orthorhombic Ra2Cu3O5 (Cmmm) by ML-r²SCAN and HSE06 → n_max − n_min 0.523
orthorhombic FrLiMgH4 (Cmm2) by ML-HSE06 → n_max − n_min 0.025
cubic Ca3ZnTe4 (P-43m) by ML-r²SCAN, of the electrons alone, at long wavelengths → n_max − n_min 0.000
tetragonal TaGaO4 (I41/amd) by ML-r2SCAN → n_max − n_min 0.069
monoclinic ordered In0.5Al0.5CoO3 (Cm) by ML-r²SCAN, of the electrons alone, at long wavelengths → n_max − n_min 0.191
monoclinic Ac4Ti3O12 (Cc) by ML-r2SCAN → n_max − n_min 0.079
triclinic Ag2W2O7 (P-1) by ML-HSE06 → n_max − n_min 0.141
orthorhombic TaBTe4 (P212121) by ML-PBE0, of the electrons alone, at long wavelengths → n_max − n_min 0.980
BaFe3O5 (Cmcm) by ML-r²SCAN+U and HSE06 → n_max − n_min 0.105
perovskite LuNiO3 (Pnma) by ML-HSE06 → n_max − n_min 0.210
triclinic NbS3 (P-1) by ML-r²SCAN and r²SCAN+rVV10 → n_max − n_min 0.970
cubic YAuF6 (Fm-3m) by ML-HSE06 → n_max − n_min 0.008
monoclinic ZrCr(PO4)2 (C2/m) by ML-HSE06 → n_max − n_min 0.068
TlHoTe2 (R-3m) by ML-r²SCAN+rVV10 and PBEsol → n_max − n_min 0.128
triclinic K2PbSnIBrCl4 (P-1) by ML-HSE06 → n_max − n_min 0.194
orthorhombic Cs2NiAlF7 (Imma) by ML-HSE06 → n_max − n_min 0.010
Li4Sr3Ge2N6 (C2/m) by ML-HSE06 → n_max − n_min 0.073
triclinic Be3Bi2Sb2Te4Se5 (P-1) by ML-HSE06 → n_max − n_min 0.859
monoclinic Mg4Zn4Ge7PtO24 (C2) by ML-r²SCAN and HSE06 → n_max − n_min 0.063
monoclinic LaMoO4Br (Pc) by ML-HSE06, on the structure from r²SCAN+U, of the electrons alone, at long wavelengths → n_max − n_min 0.088
hexagonal LuInO3 (P63/mmc) by ML-HSE06 → n_max − n_min 0.025
rhombohedral SrFe4V2O12 (R-3) by ML-r²SCAN+U and HSE06 → n_max − n_min 0.105
Sr4TeSe2S (I-42m) by ML-HSE06 → n_max − n_min 0.008
Cs3NaMn2Sn2Te8 (Cm) by ML-r²SCAN and r²SCAN+rVV10 → n_max − n_min 0.221